Output of a DFT surrogate for real and hypothetical materials

We ran ML-DFT-PBEsol on Ti2FeLiO6 (space group Cm) (remark: without LO-TO splitting) and found that its highest zone-center phonon frequency is 757 cm-1. We ran ML-DFT-r2SCAN on Zn2Be2SeO3 (space group Cc) (remark: without LO-TO splitting) and found that its highest zone-center phonon frequency is 789 cm-1. When Ba2As2O7 (space group Pnma) is calculated with ML-DFT-r2SCAN (remark: without LO-TO splitting), the highest zone-center phonon frequency is 916 cm-1. We ran ML-DFT-r2SCAN on CeNaKF6 (space group P-3) (remark: without LO-TO splitting) and found that its highest zone-center phonon frequency is 466 cm-1.